Rough figures, taken from calculations and perturbed at random

Within approximate HSE06, the 1NN complex of Y at a site normally held by Zr with the N-on-O substitution in HfZrO4 in Pc (an ordered alloy) (remark: the host may rearrange around N_O–Y_Zr(+6); N_O–Y_Zr(+6) may not be converged; the host may rearrange around N_O(+7); N_O(+7) may not be converged; the host may rearrange around Y_Zr(+1)) is found to have an equilibrium binding energy at the host's own trapped hole's level of 0.3 eV.
A vacant Ca site as a nearest neighbour of the V_Ca defect in fluorite CaF2 was studied in approximate HSE06 (remark: the host may rearrange around v_Ca–v_Ca(0); the host may rearrange around v_Ca(0)), where its complex binding energy, v_Ca(0) + v_Ca(0) → v_Ca–v_Ca(0) equals 1.7 eV.
Within approximate HSE06, the C_O-H_i complex in β-Ga2O3 is found to have a Fermi-level-dependent binding energy at mid-gap of -0.07 eV.
A complex of Li substituting for Ga and Zn at a Ga site in wurtzite GaN was studied in approximate HSE06, where its defect-pair binding energy for Li_Ga(0) + Zn_Ga(-1) → Li_Ga–Zn_Ga(-1) equals 0.48 eV.
Within approximate HSE06, magnesium at a silicon site paired with magnesium substituting for silicon in low quartz (SiO2) (remark: Mg_Si–Mg_Si can rearrange into a lower defect; the host may rearrange around Mg_Si(0)) is found to have a binding energy in the neutral charge state of 4.38 eV.
Within approximate HSE06, F at a site normally held by O immediately neighbouring one F atom in place of a host O atom in θ-Al2O3 is found to have an energy gain upon F_O(-1) + F_O(+1) → F_O–F_O(0) of 1.41 eV.
Within approximate HSE06, an interstitial H atom adjacent to the Zn_Al substitutional defect in wurtzite AlN in P63mc is found to have a binding energy (positive if they attract) (Zn_Al(0) + H_i(+1) → Zn_Al–H_i(+1)) of 0.62 eV.
The S_P-Sn_In pair in zinc-blende InP in F-43m was studied in approximate HSE06, where its binding energy with the Fermi level at the conduction band's bottom equals -0.51 eV.
Substitutional F on the O sublattice paired with Lu at a Hf site in monoclinic HfO2 was studied in approximate HSE06, where its binding energy (positive if they attract) (Fermi level at the host's own trapped hole's level) equals 0.13 eV.
The Hf_Si-Mg_Si pair in β-Si3N4 was studied in approximate HSE06, where its energy released by the reaction Hf_Si(0) + Mg_Si(0) → Hf_Si–Mg_Si(0) equals 0.57 eV.
Within approximate HSE06, the nearest-neighbour pair of one Be atom in place of a host Ga atom and Si substituting for Sb in zinc-blende GaSb in F-43m is found to have a fixed-charge binding energy (q = -2) of -0.7 eV.
The Zn_In-Zn_In pair in bixbyite In2O3 was studied in approximate HSE06 (remark: the host may rearrange around Zn_In–Zn_In(+2); the host may rearrange around Zn_In(+1)), where its defect-pair binding energy for Zn_In(+1) + Zn_In(+1) → Zn_In–Zn_In(+2) equals 1.17 eV.
Within approximate HSE06, a Ga_Si substitution paired with an O atom occupying a C site in 4H-SiC is found to have a reaction energy gain for Ga_Si(-1) + O_C(0) → Ga_Si–O_C(-1) of 0.48 eV.
Substitutional B on the Ga sublattice paired with a Se atom occupying an As site in zinc-blende GaAs was studied in approximate HSE06, where its binding energy with pair and constituents neutral equals -0.58 eV.
Sb on Ge's site next to a vacancy of O in rutile GeO2 was studied in approximate HSE06, where its complex binding energy with E_F at the valence band's top equals -1.16 eV.
Within approximate HSE06, aluminum at a zinc site paired with the sulfur vacancy in zinc-blende ZnS is found to have a binding energy (positive if they attract) (between neutral defects) of 0.99 eV.
The C_Ge-N_Ge pair in germanium was studied in approximate HSE06, where its complex binding energy, C_Ge(0) + N_Ge(-1) → C_Ge–N_Ge(-1) equals 0.54 eV.
Within approximate HSE06, La at a Hf site next to a P_Si substitution in hafnon, HfSiO4 is found to have a stabilization energy of the pair in La_Hf(0) + P_Si(+1) → La_Hf–P_Si(+1) of 0.27 eV.
Nb on Sn's site next to a vacancy of Sn in cassiterite (SnO2) was studied in approximate HSE06 (remark: the host may rearrange around Nb_Sn–v_Sn(0); Nb_Sn–v_Sn can rearrange into a lower defect; the host may rearrange around v_Sn(-1); v_Sn can rearrange into a lower defect), where its binding energy (positive if they attract) (Nb_Sn(+1) + v_Sn(-1) → Nb_Sn–v_Sn(0)) equals 2.26 eV.
Within approximate HSE06, Sb on Si's site next to a vacancy of Ge in SiGe, ordered as zinc blende (the real alloy is random) (remark: Sb_Si–v_Ge(0) can rearrange into a lower defect; Sb_Si–v_Ge can rearrange into a lower defect; v_Ge(-1) can rearrange into a lower defect) is found to have a pair binding energy at total charge 0 of 1.32 eV.
Within approximate HSE06, Be on B's site next to Mg on B's site in hexagonal BN (remark: Be_B–Mg_B(0) has rearranged away from the named sites) is found to have a binding energy (positive if they attract) (between neutral defects) of 1.93 eV.
Within approximate HSE06, a nearest-neighbor pair of a hydrogen atom at an interstitial site and a vacancy on the silicon site in orthorhombic Si2N2O (remark: the host may rearrange around v_Si–H_i(0); v_Si–H_i(0) may not be converged; v_Si can rearrange into a lower defect) is found to have a charge-neutral pair binding energy of 5.05 eV.
A complex of N replacing a Si atom and substitutional Zn on the Si sublattice in diamond cubic Si in Fd-3m was studied in approximate HSE06, where its complex binding energy with E_F at the valence band's top equals 1.34 eV.
Within approximate HSE06, Sn on the In site paired with substitutional Zn on the Ga sublattice in InGaZnO4 in P2/m (an ordered alloy) is found to have a complex binding energy, Sn_In(+1) + Zn_Ga(0) → Sn_In–Zn_Ga(+1) of -0.26 eV.